| Formula | Symmetry | Method | Conduction-band effective mass [mₑ] |
|---|---|---|---|
| Na4TlBiMoSeO10 | I-4 | ML-r2SCAN | 1.55 |